Output of a DFT surrogate for possibly hypothetical materials.

Within ML-r2SCAN meta-GGA, 6H-SiC(0001̄) contacted by Mo is found to have an interfacial energy γ of 1.83 J/m².